Neural-network predictions for real and hypothetical materials (not first-principles results)

* (001)-oriented MgAlPoBO₆ surface in P4mm, no. 99: ML-DFT (r2SCAN) E_surf 0.91 J m⁻²
* Cs2CaCl4 in I4/mmm: ML-r2SCAN and r2SCAN+rVV10 εs 6.8